Within an ML model of the study of a defect (r²SCAN+rVV10, against HSE06's band edges), interstitial H in Ga2AsP in P-4m2 (remark: further charges may be stable) is found to have a defect's formation energy in mid-gap, under the growth that favours it of 2.2 eV.
Within ML-r²SCAN with HSE06 band edges, silicon replacing phosphorus in zinc diphosphide (ZnP$_2$) in P4$_3$2$_1$2 (in the growth that favours it most) (remark: further charges may be stable) is found to have a formation energy with Fermi level in mid gap of 1.3 eV.
An interstitial rhodium atom in Ga$_4$SnSb$_2$Se in I$\bar{4}$2m was studied in an ML model of the study of a defect (r²SCAN+rVV10, against HSE06's band edges) (remark: further charges may be stable), where its defect's formation energy in mid-gap, under the growth that favours it equals 2.5 eV.
Within ML-r²SCAN with HSE06 band edges, silicon replacing aluminum in Ca$_3$Al$_2$As$_4$ in C2/c (in the growth that favours it most) (remark: further charges may be stable) is found to have a formation energy with Fermi level in mid gap of 0.9 eV.
Tellurium replacing arsenic in CuGa$_2$AsS$_2$ in I$\bar{4}$m2 (in the growth that favours it most) was studied in ML-r²SCAN with HSE06 band edges (remark: further charges may be stable), where its formation energy with Fermi level in mid gap equals 0.7 eV.
Phosphorus replacing sulfur in disodium sulfide (Na$_2$S) in Fm$\bar{3}$m (in the growth that favours it most) was studied in ML-r²SCAN with HSE06 band edges (remark: further charges may be stable), where its formation energy with Fermi level in mid gap equals 1.1 eV.
Ca on In's site in AgInSe2 in I-42d (in the growth that favours it most) was studied in ML-r²SCAN+rVV10 with HSE06 band edges (remark: further charges may be stable), where its formation energy with Fermi level in mid gap equals 1.2 eV.
An interstitial magnesium atom in disilicon dinitride oxide (Si$_2$ON$_2$) in Cmc2$_1$ was studied in an ML model of the study of a defect (r²SCAN, against HSE06's band edges) (remark: further charges may be stable), where its defect's formation energy in mid-gap, under the growth that favours it equals 2.5 eV.